Estimates for ideal, clean interfaces

Q: What does ML-r²SCAN+rVV10 give for Ag₂ZnSiS₄ (010) [Pc] covered by ScPd₃ (100) [Pm3̄m] (remark: this method failed a lab check: work of separation)?
A: The work of separation is 1.66 J/m².